formula, symmetry, system, functional, E_form [eV]
Ta3SnO2, Fddd, "neutral O vacancy, O-rich", ML-r2SCAN, 4.58
AgNiPt6, P4/mmm, "neutral Ag vacancy, Ag-rich", ML-r2SCAN, 0.80
YGa2, #140, "neutral Y monovacancy, Y-rich conditions", ML-r2SCAN, 3.49
MoNb5, #182, "neutral Nb monovacancy, Nb-rich conditions", ML-r2SCAN, 3.17